{"compound": "Al3CoSi", "space_group": "Cmcm", "method": "ML-r2SCAN", "plasmonic quality factor −ε1/ε2 at 633 nm": 0.01}
{"compound": "VRu3Rh4", "space_group": "Pmmm", "method": "ML-r2SCAN", "plasmonic quality factor −ε1/ε2 at 633 nm": 0.54}
{"compound": "Al4Cu2Ba", "space_group": "Cmmm", "method": "ML-r2SCAN", "plasmonic quality factor −ε1/ε2 at 633 nm": 0.48}
{"compound": "Co7Fe25Dy2Si9N3", "space_group": "P6/mmm", "method": "ML-r2SCAN", "plasmonic quality factor −ε1/ε2 at 633 nm": 0.04}
{"compound": "Nd6Sb23C", "space_group": "F4_132", "method": "ML-r2SCAN", "plasmonic quality factor −ε1/ε2 at 633 nm": 0.07}
{"compound": "Mg8BaK3", "space_group": "R3m", "method": "ML-r2SCAN", "plasmonic quality factor −ε1/ε2 at 633 nm": 2.37}
{"compound": "Ga2Ni3Nb", "space_group": "P4/mmm", "method": "ML-r2SCAN", "plasmonic quality factor −ε1/ε2 at 633 nm": 0.06}
{"compound": "CoCeSi", "space_group": "I4/mmm", "method": "ML-r2SCAN", "plasmonic quality factor −ε1/ε2 at 633 nm": 0.03}
{"compound": "Pd3Ni2Ge", "space_group": "P4/mmm", "method": "ML-r2SCAN", "plasmonic quality factor −ε1/ε2 at 633 nm": 0.40}
{"compound": "GaAg2Ca4", "space_group": "R-3m", "method": "ML-r2SCAN", "plasmonic quality factor −ε1/ε2 at 633 nm": 1.41}
{"compound": "AlGa4Au3Ca2", "space_group": "P-4m2", "method": "ML-r2SCAN", "plasmonic quality factor −ε1/ε2 at 633 nm": 0.41}
{"compound": "ScHf", "space_group": "C2/m", "method": "ML-r2SCAN", "plasmonic quality factor −ε1/ε2 at 633 nm": 0.01}
{"compound": "PtSrCrW", "space_group": "Cmmm", "method": "ML-r2SCAN", "plasmonic quality factor −ε1/ε2 at 633 nm": 0.03}
{"compound": "Zr6In9Cu4Sn9", "space_group": "Immm", "method": "ML-r2SCAN", "plasmonic quality factor −ε1/ε2 at 633 nm": 0.09}
{"compound": "BaAuGe", "space_group": "P-6m2", "method": "ML-r2SCAN", "plasmonic quality factor −ε1/ε2 at 633 nm": 0.51}
{"compound": "RhPt4Sn2Ni6In6", "space_group": "R3m", "method": "ML-r2SCAN", "plasmonic quality factor −ε1/ε2 at 633 nm": 0.34}
{"compound": "PdMg2Si", "space_group": "Cmcm", "method": "ML-r2SCAN", "plasmonic quality factor −ε1/ε2 at 633 nm": 0.13}
{"compound": "Ca3Pt4Ti7", "space_group": "P3m1", "method": "ML-r2SCAN", "plasmonic quality factor −ε1/ε2 at 633 nm": 0.09}
{"compound": "YMgAu2Zn2", "space_group": "P-3m1", "method": "ML-r2SCAN", "plasmonic quality factor −ε1/ε2 at 633 nm": 0.88}
{"compound": "Pt2InGa", "space_group": "Pmmn", "method": "ML-r2SCAN", "plasmonic quality factor −ε1/ε2 at 633 nm": 0.29}
{"compound": "Nb2NiTa4", "space_group": "Imm2", "method": "ML-r2SCAN", "plasmonic quality factor −ε1/ε2 at 633 nm": 0.21}
{"compound": "Ag2Ga4Al", "space_group": "R-3m", "method": "ML-r2SCAN", "plasmonic quality factor −ε1/ε2 at 633 nm": 1.33}
{"compound": "PdIr4Ag2Ta5Ba8", "space_group": "P-6m2", "method": "ML-r2SCAN", "plasmonic quality factor −ε1/ε2 at 633 nm": 0.05}
{"compound": "Al7PdBa2", "space_group": "P-4m2", "method": "ML-r2SCAN", "plasmonic quality factor −ε1/ε2 at 633 nm": 0.10}